Estimated by a model fitted to DFT

ML-estimated DFT-HSE06 run on zinc-blende SiGe [F4̄3m], Niᵢ–O(Si), chemically ordered alloy finished: E_bind ((O(Si)–Niᵢ)′′ formed from O(Si)′′ + Niᵢ×, positive = bound) = 1.09 eV
ML-estimated DFT-HSE06 run on monoclinic HfO2 [P21/c], P on Hf's site next to Si on Hf's site finished: E_bind ((P(Hf)–Si(Hf))′′′ formed from P(Hf)′ + Si(Hf)′′, positive = bound) = 0.48 eV
ML-DFT-HSE06 run on low quartz (SiO₂), vanadium interstitial adjacent to a Cu interstitial finished: E_bind ((Cuᵢ–vanadiumᵢ)× formed from Cuᵢ′ + vanadiumᵢ•, positive = bound) = 2.49 eV
ML-predicted DFT-HSE06 run on diamond (C), Crᵢ–S(C) finished: E_bind ((S(C)–Crᵢ)••• formed from S(C)•• + Crᵢ•, positive = bound) = -1.59 eV
estimated DFT-HSE06 run on beta-Si₃N₄, La(Si)–B(Si) finished: E_bind (neutral pair from neutral constituents, positive = bound) = 1.6 eV
surrogate DFT-HSE06 run on zinc-blende ZnS, V(Zn)–Sc(Zn) finished: E_bind ((Sc(Zn)–V(Zn))′ formed from Sc(Zn)• + V(Zn)′′, positive = bound) = 1.08 eV
surrogate DFT-HSE06 run on BN [F4̄3m], Feᵢ–O(N) finished: E_bind ((O(N)–Feᵢ)• formed from O(N)• + Feᵢ×, positive = bound) = 0.53 eV
estimated DFT-HSE06 run on zinc-blende AlAs [F-43m], O on As's site next to a vacancy of Al finished: E_bind ((O(As)–V(Al))× formed from O(As)• + V(Al)′, positive = bound) = 1.79 eV
estimated DFT-HSE06 run on InGaZnO4 [P2/m], Zn on Ga's site next to interstitial Zn, an ordered alloy finished: E_bind ((Zn(Ga)–Znᵢ)• formed from Zn(Ga)′ + Znᵢ••, positive = bound) = 1.44 eV
ML-predicted DFT-HSE06 run on alpha-SnO [P4/nmm], Si on O's site next to interstitial vanadium (V, which isn't a vacancy) finished: E_bind ((Si(O)–vanadiumᵢ)••• formed from Si(O)× + vanadiumᵢ•••, positive = bound) = 0.82 eV
surrogate DFT-HSE06 run on HfZrO₄ [Pc], Feᵢ–Y(Hf), chemically ordered alloy finished: E_bind ((Y(Hf)–Feᵢ)× formed from Y(Hf)′ + Feᵢ•, positive = bound) = 0.31 eV
ML-estimated DFT-HSE06 run on monoclinic Ga₂O₃, Hᵢ–Re(Ga) finished: E_bind (Fermi level at the host's own trapped hole's level, positive = bound) = -1.82 eV
ML-estimated DFT-HSE06 run on zinc-blende GaP [F-43m], Cl on P's site next to interstitial H finished: E_bind (EF at midgap, positive = bound) = 1.39 eV
estimated DFT-HSE06 run on wurtzite GaN [P6₃mc], Nᵢ–Sn(Ga) finished: E_bind (EF at midgap, positive = bound) = -0.53 eV
surrogate DFT-HSE06 run on CuAu-I ordered InGaAs₂ [P4̄m2], Sc(In)–Fe(Ga), chemically ordered alloy finished: E_bind (EF at midgap, positive = bound) = 0.05 eV
estimated DFT-HSE06 run on α-Ge, Si(Ge)–Au(Ge) finished: E_bind (neutral pair from neutral constituents, positive = bound) = -0.03 eV
ML-predicted DFT-HSE06 run on α-Al₂O₃, Ti(Al)–Be(Al) finished: E_bind ((Be(Al)–Ti(Al))• formed from Be(Al)× + Ti(Al)•, positive = bound) = 0.29 eV
ML-DFT-HSE06 run on 2H-WS2 [P63/mmc], P on W's site next to interstitial Ni finished: E_bind (EF at the CBM, positive = bound) = 0.36 eV
ML-estimated DFT-HSE06 run on 3C-SiC [F-43m], P on Si's site next to S on C's site finished: E_bind ((P(Si)–S(C))•• formed from P(Si)• + S(C)•• + e⁻, positive = bound) = -0.81 eV
estimated DFT-HSE06 run on cubic BAs [F-43m], Cu on B's site next to interstitial Co finished: E_bind ((Cu(B)–Coᵢ)′ formed from Cu(B)′′ + Coᵢ•, positive = bound) = 1.43 eV
estimated DFT-HSE06 run on cubic InP [F4̄3m], In(P)–Cl(P) finished: E_bind ((Cl(P)–In(P))•• formed from Cl(P)•• + In(P)×, positive = bound) = 0.22 eV
surrogate DFT-HSE06 run on zinc-blende GaSb [F-43m], Ge on Ga's site next to P on Ga's site finished: E_bind (neutral pair from neutral constituents, positive = bound) = 0.14 eV
ML-estimated DFT-HSE06 run on zinc-blende GaAs [F4̄3m], P(As)–Ca(Ga) finished: E_bind (neutral pair from neutral constituents, positive = bound) = 0.18 eV
ML-estimated DFT-HSE06 run on wurtzite AlN [P63mc], O on N's site next to Sn on Al's site finished: E_bind (neutral pair from neutral constituents, positive = bound) = 2.97 eV
ML-DFT-HSE06 run on wurtzite BeO [P6₃mc], V(O)–Si(Be) finished: E_bind ((Si(Be)–V(O))′′′ formed from Si(Be)′′ + V(O)′, positive = bound) = 4.43 eV
ML-DFT-HSE06 run on diamond cubic Si [Fd-3m], B on Si's site next to interstitial vanadium (V, which isn't a vacancy) finished: E_bind (EF at midgap, positive = bound) = 0.82 eV
ML-predicted DFT-HSE06 run on 2H-WSe₂, Mo(W)–La(W) finished: E_bind ((La(W)–Mo(W))′ formed from La(W)′ + Mo(W)×, positive = bound) = -0.07 eV
ML-predicted DFT-HSE06 run on wurtzite ZnO [P63mc], F on O's site next to Ti on Zn's site finished: E_bind (neutral pair from neutral constituents, positive = bound) = -0.71 eV
ML-DFT-HSE06 run on m-ZrO₂, Fᵢ–Zn(Zr) finished: E_bind (neutral pair from neutral constituents, positive = bound) = 1.35 eV
ML-estimated DFT-HSE06 run on rutile GeO₂, C(O)–Al(Ge) finished: E_bind (EF at the CBM, positive = bound) = -1.4 eV
ML-predicted DFT-HSE06 run on antiferrodistortive SrTiO₃, Naᵢ–Beᵢ finished: E_bind (neutral pair from neutral constituents, positive = bound) = -0.05 eV
surrogate DFT-HSE06 run on cubic Y2O3 [Ia-3], Fe on Y's site next to interstitial Li finished: E_bind ((Fe(Y)–Liᵢ)′ formed from Fe(Y)′′ + Liᵢ•, positive = bound) = 1.24 eV